According to ML-PBEsol+U, Tl3V2F8 (R-3m) has a maximum polar LO phonon wavenumber of 591 1/cm. At the ML-r²SCAN level, Lu6Mg9W2O24 (P-1) shows a maximum polar LO phonon wavenumber of 790 1/cm. According to ML-r²SCAN, Y4Ti3O11 (P2/c) has a maximum polar LO phonon wavenumber of 793 1/cm. According to ML-r2SCAN and r2SCAN+rVV10, Tl5BiS4 (C2/m) has a maximum polar LO phonon wavenumber of 241 1/cm. According to ML-r²SCAN, NaCaSnON (P6_3mc) has a maximum polar LO phonon wavenumber of 646 1/cm. According to ML-r2SCAN+U+rVV10 and HSE06, CdI2-type cobalt(II) bromide has a maximum polar LO phonon wavenumber of 229 1/cm. At the ML-r²SCAN level, TlZn3GaO6 (R3m) shows a maximum polar LO phonon wavenumber of 635 1/cm. According to ML-r2SCAN and r2SCAN+rVV10, Mn2H9N4NaO3S (P-1) has a maximum polar LO phonon wavenumber of 3768 1/cm. According to ML-r2SCAN+rVV10 and r2SCAN, CuHg2SrAs4 (C2/m) has a maximum polar LO phonon wavenumber of 256 1/cm. At the ML-r2SCAN+U and HSE06 level, Ga2B4AsIrO12 (P2_13) shows a maximum polar LO phonon wavenumber of 1456 1/cm. According to ML-r²SCAN, KHoP4O12 (C2/c) has a maximum polar LO phonon wavenumber of 1353 1/cm. At the ML-r2SCAN and r2SCAN+rVV10 level, Ca3Sb2Te2S4 (R-3m) shows a maximum polar LO phonon wavenumber of 321 1/cm. At the ML-r²SCAN level, LaAsWO7 (P2_1) shows a maximum polar LO phonon wavenumber of 1000 1/cm. At the ML-r²SCAN level, CaZr(SeO4)3 (R3c) shows a maximum polar LO phonon wavenumber of 1023 1/cm. According to ML-r2SCAN+U and HSE06, Mg8CoBr12O2F2 (P-1) has a maximum polar LO phonon wavenumber of 596 1/cm. According to ML-r2SCAN and r2SCAN+rVV10, KPb5ScO12 (P-6m2) has a maximum polar LO phonon wavenumber of 657 1/cm. According to ML-r2SCAN+rVV10 and r2SCAN, Cs12BeNi2B2Sb8 (Cmc21) has a maximum polar LO phonon wavenumber of 799 1/cm. According to ML-r2SCAN+U and HSE06, Sr2CrInO5 (Imma) has a maximum polar LO phonon wavenumber of 742 1/cm. According to ML-r2SCAN and r2SCAN+rVV10, RbTlS2 (R-3m) has a maximum polar LO phonon wavenumber of 263 1/cm. According to ML-r²SCAN, Cd3MoO3Se3 (R3) has a maximum polar LO phonon wavenumber of 823 1/cm. According to ML-r2SCAN+rVV10 and r2SCAN, copper(I) thiocyanate (Pnma) has a maximum polar LO phonon wavenumber of 2199 1/cm. According to ML-r2SCAN+rVV10 and r2SCAN, Rb2HgI4 (P21/m) has a maximum polar LO phonon wavenumber of 153 1/cm. At the ML-r2SCAN and HSE06 level, MgPtF6 (P-1) shows a maximum polar LO phonon wavenumber of 691 1/cm. At the ML-r2SCAN+rVV10 and r2SCAN level, NaBiTe2 (R-3m) shows a maximum polar LO phonon wavenumber of 166 1/cm.